ML-r²SCAN+rVV10 with HSE06 band edges predicts that Fd-3m CoCr2O4(100) on Pm-3m BaSnO3(100), fit 3 has a conduction band step from BaSnO3 to CoCr2O4 of 2.00 eV.